Estimates, from a fitted model

For each compound: ML-estimated Youngs modulus [gigapascals]; ML-estimated fusion temperature [K]; ML-estimated polycrystalline bulk modulus [GPa]
Zr3ZnN = 208 2012 140
TaNbCr2Se8 [No. 136] = 72 1403 50
NiMnRh = 209 1612 160
LaIr2.4Ni0.6 = 148 1853 180
MoC = 546 2913 350
CsBaPS3 = 27.9 1159 22
TiHfWC3 = 480 3149 280
SrCrTeO6 = 123 1646 100
HgZn(CoS2)4 = 114 1320 100
Zn8Ni5 = 148 1162 120
Ba0.92Ni4Sb9.7Sn2.3 = 105 1096 77
CaGe2C2 = 129 1404 76
Ni0.83Mn0.17 = 214 1631 170
Fe0.88Co0.12B = 335 1772 240
TiCdIn2Cu2 = 118 1031 90
Al0.8455Mg0.0445B2 = 282 1782 170